A machine-learned model estimated all of the following values to approximate the stated functional; they are not calculations or measurements. Some random noise has been added.

Property: interstitial detachment energy (cost of moving the added interstitial far from the cluster, all species neutral); system: the complex formed when the sulfur interstitial joins a cluster of four Be substituted next to a vacancy in diamond-cubic Ge; ML-predicted HSE value: 5.7 eV.
If ML-predicted HSE is used for the As_Ge–Cuᵢ complex in zinc-blende SiGe (an ordered alloy), the resulting binding energy (positive if they attract) (between neutral defects) is 0.0 eV.
According to ML-predicted HSE, the neutral-interstitial binding energy for the defect in Ge (germanium) made by adding a single hafnium interstitial to a vacant site bordered by three Si in substitutional positions equals 3.4 eV.
This section concerns substitutional Hf next to O in an interstitial position (Hf_Ge–O_i) in germanium, whose E_bind for neutral defects (positive means attraction) in ML-predicted HSE is about 1.5 eV.
The ML-predicted HSE interstitial trapping energy (energy before capture minus energy after, neutral charge states throughout) for the complex formed when an interstitial carbon atom joins the vacancy-centred C3V cluster in Si is 2.73 eV.
For a substitutional Se atom adjacent to a substitutional Te atom in elemental silicon-I, we find the ML-predicted HSE binding energy (positive if they attract) (between neutral defects) to be 1.7 eV.
The entry for the zirconium–hydrogen complex (Zr<sub>i</sub>–H<sub>Ge</sub>) in Ge records the ML-predicted HSE binding energy of the complex (neutral pair from neutral constituents, isolated defects minus complex) as 2.5 eV.
Result for a pair made of an In-for-Ge substitution and a vanadium-for-Si substitution in zincblende GeSi (ordered alloy phase), ML-predicted HSE level, binding energy (positive means attraction) for neutral defects: 0.8 eV.
ML-predicted HSE | the Ta_{Ge}–Y_{Si} pair in zinc blende SiGe (long-range-ordered alloy) | Eb (positive if bound) for neutral pair from neutral constituents | 3.11 eV
[ML-predicted HSE] The association energy for neutral pair from neutral constituents (positive means attraction) for a fluorine interstitial next to a substitutional fluorine impurity in Ge is 1.5 eV.
Estimated binding energy (positive if they attract) (between neutral defects) for Cu on Ge's site next to interstitial Ag in diamond-cubic Ge (Fd-3m) (ML-predicted HSE): 1.40 eV.
With ML-predicted HSE, the binding energy (positive means attraction) for neutral defects for the complex formed by a substitutional Br impurity and a substitutional Mg impurity in Ge is about 2.7 eV.
For the binding energy (positive if they attract) (between neutral defects) for the Niᵢ–Nbᵢ pair in silicon (Si), the ML-predicted HSE value is 0.9 eV.
The ML-predicted HSE data give the binding energy of the complex (neutral pair from neutral constituents, positive = bound) for Ru_i–Ni_i in diamond cubic Si (Fd-3m) as about 1.2 eV.
